However they are worded, all statements below give machine-learned estimates of the named method's results, not calculations or measurements. Some random noise has been added.

The predicted work of separation (relaxed, with the impurity staying on whichever surface gives the lower energy) for the rhenium(0001)-on-molybdenum monocarbide (101̄0) (tungsten carbide type) interface carrying an amount of zirconium equivalent to 0.75 ML (remark: not checked against measurements), using ML-r2SCAN meta-GGA, is about 4.5 J/m².
Next is a substitutional antimony atom at the silicon(110) face beneath a layer of hafnium nitride (rock salt) (remark: an idealized interface), where ML-r2SCAN meta-GGA puts the interfacial segregation energy at -2.0 eV.
The short answer is that the ML-HSE06 hybrid DFT total cluster binding energy for a vacant site bordered by one S and two Mg in substitutional positions in diamond cubic Si (Fd3̄m) (remark: all defects neutral) is 6.56 eV.
For reference, the ML-r²SCAN+rVV10 separation energy per unit area (after relaxation, impurity kept on the side that minimizes the energy) for the nickel monoaluminide (110)/Si-terminated titanium silicon carbide (0001) (312 MAX type) interface after the addition of boron at a coverage of 0.75 ML (remark: this method has passed no lab check, and failed one on pairs that react) is about 2.0 J/m².
Our ML-HSE06 hybrid DFT estimate of the E_b (positive means attraction) for neutral defects for interstitial Pt next to interstitial Ti in diamond-cubic Ge (Fd-3m) is 1.1 eV.
The ML-r2SCAN meta-GGA functional places the dopant segregation energy (best interface site relative to the semiconductor interior, negative if the interface is preferred) for the Hf_i defect at the junction of calcium monosilicide (CrB type) and SiGe(100) (remark: an idealized interface) at about -1.26 eV.
